Surrogate-model predictions

1. hafnium dioxide [P2$_1$/c, monoclinic], migration of the Fe interstitial, monoclinic, +2 charge state: ML-HSE06 migration barrier 3.51 eV